Surrogate-model predictions

[ML-HSE06] hexagonal GaN, Mg on Ga's site next to Te on N's site (remark: shallow levels aren't counted): transition level for +1/0 relative to the VBM = 0.94 eV
[ML-predicted HSE06] monoclinic ZrO2, interstitial H next to interstitial Li: association energy for H_i(-1) + Li_i(+1) → H_i–Li_i(0) = 0.53 eV
[ML-HSE06] m-HfO2, Cu_i interstitial paired with interstitial nitrogen (remark: shallow levels aren't counted): 0/-2 thermodynamic level below the CBM = 2.22 eV
[ML-predicted r2SCAN] Ge (space group Fd-3m), Sb atom at an interstitial site in charge state -1, diamond-cubic: rate-limiting migration barrier = 0.93 eV
[surrogate HSE06] zircon, ZrSiO4, C on O's site next to Sn on Zr's site (remark: shallow levels aren't counted): ε(+6/+4) above the valence band maximum = 1.21 eV
[surrogate HSE06] 2H-MoS2 (space group P63/mmc), Br_S-Ti_Mo complex: binding energy (positive if they attract) (Fermi level at mid-gap) = 1.15 eV
[ML-HSE06] cubic diamond (C), As replacing a C atom next to a Na atom occupying a C site (remark: shallow levels aren't counted): location of ε(+2/+1) above the valence band edge = 0.02 eV
[surrogate HSE06] rutile GeO2 (space group P42/mnm), nearest-neighbor pair of substitutional P on the Ge sublattice and C replacing an O atom (remark: shallow levels aren't counted): transition level above valence band (+7/+5) = 0.32 eV
[ML-estimated HSE06] wurtzite AlN, Ni at an interstitial site as a nearest neighbour of Zr on the Al sublattice: binding energy with pair and constituents neutral = 0.69 eV
[ML-predicted HSE06] rutile SnO2 (space group P42/mnm), Al in place of one Sn atom paired with Na on the Sn site (remark: shallow levels aren't counted): CBM-referenced depth of ε(0/-1) = 1.91 eV
[ML-predicted HSE06] 3C-SiC (space group F-43m), S on C's site next to vanadium (V, which isn't a vacancy) on Si's site: binding energy (positive if they attract) (between neutral defects) = 2.12 eV
[ML-estimated r2SCAN] In2O3 (space group Ia-3), migration of interstitial Ga, bixbyite, charge +3: migration enthalpy = 1.02 eV
[ML-estimated HSE06] zircon-type HfSiO4, first-neighbour pair formed by the As_Hf substitutional defect and Y substituting for Si: pair binding energy at total charge +2 = 0.81 eV
[ML-r2SCAN] InGaZnO4 (space group P2/m), migration of interstitial As, ordered crystalline, charge -1: energy barrier for diffusion (excluding formation) = 0.75 eV
[ML-estimated HSE06] β-Si3N4, Mg on Si's site next to Zr on Si's site: association energy for Mg_Si(-2) + Zr_Si(0) → Mg_Si–Zr_Si(-2) = 0.06 eV
[estimated HSE06] α-Al2O3, Cr(i) with charge +2: energy barrier for diffusion (excluding formation) = 3.72 eV